Approximate values: calculated results with some random noise added.

The predicted transition level above valence band (+2/0) for Ag_{Cd}–P_{Te} in zinc blende CdTe (remark: the host may rearrange around Ag_Cd–P_Te(0)), using approximate DFT (r2SCAN), is 0.1 eV.
The short answer is that the approximate hybrid DFT (HSE06) binding energy (positive if they attract) (Fermi level at the valence band's top) for B_{Ge}–N_{Ge} in diamond-cubic Ge (Fd-3m) is -0.5 eV.
Using approximate r2SCAN with HSE06 band edges, we find that the hole barrier for Zr6FeAl2 on Ge(111) (remark: this method failed its lab check) is about -0.35 eV.
This section concerns F-vacancy-assisted migration of F-site O in fluorite-type CaF2 (neutral charge state), whose top of the highest hop in which the guest moves in approximate DFT (r2SCAN) is about 1.49 eV.
If approximate hybrid DFT (HSE06) is used for Si_{Ga}–V_{Ga} in monoclinic Ga2O3 (remark: the host may rearrange around Si_Ga–v_Ga(+1); Si_Ga–v_Ga can rearrange into a lower defect), the resulting metastable transition level above valence band (+1/0) is about 2.1 eV.
Within approximate DFT (r2SCAN), the migration barrier (in all three dimensions) for Cl diffusing interstitially in zinc blende ZnS (1+ charge state) comes to about 0.80 eV.
Evaluating the migration barrier (in all three dimensions) for Hf diffusing interstitially in fluorite-type CaF2 (2+ charge state, unpaired electrons: 2) with approximate hybrid DFT (HSE06) gives 2.5 eV.
Q: What is the approximate r2SCAN+rVV10 with HSE06 band edges conduction offset (film less substrate) for F-43m InP(100) on P63/mmc MoTe2(0001)? A: about 0.45 eV.
For F_i at the Si0.5Ge0.5/Ge(001) heterointerface (1.55×10¹⁴ per cm²) (remark: the alloy is an ordered stand-in), the approximate DFT (r2SCAN) segregation energy (from the interior of Si0.5Ge0.5) is -0.13 eV.
Property: valence offset (film less substrate); system: scandium(III) sulfide (001) [Fddd]/strontium metaantimonate (10-12) [P-31m]; approximate r2SCAN+rVV10 with HSE06 band edges value: about 3.0 eV.
When a tin diselenide/gallium telluride heterobilayer (remark: this method failed a lab check: barrier for holes) is treated with approximate r2SCAN+rVV10 with HSE06 band edges, the hole barrier from the lower sheet into the upper is about 0.78 eV.
For Cd on Ga's site next to interstitial Be in wurtzite GaN (P63mc), approximate hybrid DFT (HSE06) gives the binding energy (positive if they attract) (between neutral defects) as about 3.8 eV.
Next is the palladium silicide/AlGaSb2(110) contact (remark: this method failed a lab check: a barrier's change between two contacts on one III–V crystal; this method failed a lab check: a barrier's change between two nitrides or other such compounds on Si or Ge), where approximate r2SCAN with HSE06 band edges puts the hole barrier at about 0.39 eV.
Here the segregation energy per defect for the Mo Σ13(510) GB with interstitial O at site 1 and substitutional O at the large-volume site is given by approximate r2SCAN (VASP, on a learned potential's structure, cutoff ev: 450, mesh ang: 32, semicore: True) as -2.04 eV.
The approximate DFT (r2SCAN) value of the migration barrier (within the (0 0 1) plane) for B diffusing interstitially in rhombohedral YOF (3+ charge state) (remark: In r2SCAN a form with the displaced host atom further from the guest, or the host further rearranged, lies up to 0.2 eV below the lowest compact form; In r2SCAN the search met a form with two or more host atoms on other elements' sites, 1.2 eV under the path's top) is 0.82 eV.
[approximate DFT (r2SCAN)] The binding energy (positive if they attract) (Ge_In(+1) + Mg_In(-1) → Ge_In–Mg_In(0)) for Ge on In's site next to Mg on In's site in bixbyite In2O3 (Ia-3) is 0.3 eV.
We consider ZrNi3(10-10) [P63/mmc] on top of Bi2TeO6(110) [Cmce] (remark: this method failed a lab check: work of separation), for which the approximate r2SCAN+rVV10 work of separation is 3.70 J/m².
This section concerns F diffusing interstitially in orthorhombic NiSi, whose migration barrier (along [0 1 0]) in approximate DFT (r2SCAN) is 0.75 eV.
